* monoclinic BeHgO₂ (C2/m, no. 12), (31-1) facet, from the bulk band edges: ML-HSE06 hybrid DFT ionization potential (IP) 6.94 eV
* tetragonal O₄WY (I4₁md, no. 109), (110) facet, from the bulk band edges: ML-HSE06 hybrid DFT ionization potential (IP) 5.12 eV
* monoclinic Bi₃FeO₇ (P2₁, no. 4), (10-1) facet, from the bulk band edges: ML-HSE06 hybrid DFT ionization potential (IP) 5.62 eV
* orthorhombic tin sesquiselenide (Sn₂Se₃) (Pnma, no. 62), (110) facet, from the bulk band edges: ML-r2SCAN+rVV10 ionization potential (IP) 5.09 eV
* rhombohedral B₂MnO₆W (R-3, no. 148), (0001) facet, from the bulk band edges: ML-r2SCAN+U ionization potential (IP) 4.31 eV
* Rb3AgPb4 (Pmmn), (012) surface, from the bulk band edges: ML-HSE06 hybrid DFT ionization potential (IP) 2.88 eV
* rhombohedral calcium titanate (CaTiO₃) (R3c, no. 161), (11-20) facet, from the bulk band edges: ML-r2SCAN meta-GGA ionization potential (IP) 6.84 eV
* LaCuS2 (P21/c), (110) surface, from the bulk band edges: ML-r2SCAN meta-GGA ionization potential (IP) 4.49 eV
* tetragonal MoO₆Sc₂ (P4₂/mnm, no. 136), (110) facet, from the bulk band edges: ML-HSE06 hybrid DFT ionization potential (IP) 8.06 eV
* triclinic MgNbO₃ (P-1, no. 2), (001) facet, from the bulk band edges: ML-r2SCAN meta-GGA ionization potential (IP) 3.43 eV
* HfSiO4 (Cmmm), (100) surface, from the bulk band edges: ML-HSE06 hybrid DFT ionization potential (IP) 8.48 eV
* orthorhombic zirconium germanate (ZrGeO₄) (Cmmm, no. 65), (010) facet, from the bulk band edges: ML-r2SCAN meta-GGA ionization potential (IP) 7.79 eV
* Ac2Se3 (Pnma), (101) surface, from the bulk band edges: ML-r2SCAN+rVV10 ionization potential (IP) 5.58 eV
* BiIn2GaS6 (P21/m), (20-1) surface, from the bulk band edges: ML-r2SCAN+rVV10 ionization potential (IP) 6.31 eV
* tetragonal CuLiO₂Sr (P4₁22, no. 91), (001) facet, from the bulk band edges: ML-r2SCAN meta-GGA ionization potential (IP) 3.10 eV
* monoclinic S₂SeZr (P2₁/m, no. 11), (101) facet, from the bulk band edges: ML-r2SCAN+rVV10 ionization potential (IP) 5.45 eV
* Ca3Mg3B4N8 (P42/m), (110) surface, from the bulk band edges: ML-HSE06 hybrid DFT ionization potential (IP) 4.01 eV
* FeSrF2 (C2/m), (20-1) surface, from the bulk band edges: ML-HSE06 hybrid DFT ionization potential (IP) 3.71 eV
* tetragonal BaFeO₂ (P-42₁m, no. 113), (001) facet, from the bulk band edges: ML-HSE06 hybrid DFT ionization potential (IP) 2.15 eV
* rhombohedral CrS₂Tl (R-3m, no. 166), (0001) facet, from the bulk band edges: ML-HSE06 hybrid DFT ionization potential (IP) 3.75 eV
* CoGa2S4 (P-3m1), (11-22) surface, from the bulk band edges: ML-HSE06 hybrid DFT ionization potential (IP) 5.82 eV
* tetragonal carbon dioxide (CO₂) (I-42d, no. 122), (110) facet, from the bulk band edges: ML-r2SCAN meta-GGA ionization potential (IP) 9.74 eV
* tetragonal BNaO₄Zn₂ (I-42m, no. 121), (101) facet, from the bulk band edges: ML-HSE06 hybrid DFT ionization potential (IP) 6.01 eV
* tetragonal AuPS₄ (P4/n, no. 85), (001) facet, from the bulk band edges: ML-r2SCAN+rVV10 ionization potential (IP) 5.96 eV
* orthorhombic Ba₂O₇Ta₂ (Cmc2₁, no. 36), (110) facet, from the bulk band edges: ML-HSE06 hybrid DFT ionization potential (IP) 6.44 eV
* cubic O₈Pb₆Si (F-43m, no. 216), (331) facet, from the bulk band edges: ML-HSE06 hybrid DFT ionization potential (IP) 5.51 eV
* YNbCd6Cu3O13 (C2/m), (310) surface, from the bulk band edges: ML-HSE06 hybrid DFT ionization potential (IP) 5.98 eV
* tetragonal AlAs₂Ga (I-42d, no. 122), (100) facet, from the bulk band edges: ML-HSE06 hybrid DFT ionization potential (IP) 5.56 eV
* triclinic Ca₇GaKO₄₂Sn₆Te₇ (P1, no. 1), (210) facet, from the bulk band edges: ML-HSE06 hybrid DFT ionization potential (IP) 8.00 eV
* ZnTiO3 (P1), (001) surface, from the bulk band edges: ML-HSE06 hybrid DFT ionization potential (IP) 7.57 eV
* PbFCl-type calcium hydride bromide, (001) facet, from the bulk band edges: ML-r2SCAN+rVV10 ionization potential (IP) 6.93 eV
* rhombohedral B₂MgMnO₆ (R-3, no. 148), (10-14) facet, from the bulk band edges: ML-HSE06 hybrid DFT ionization potential (IP) 8.83 eV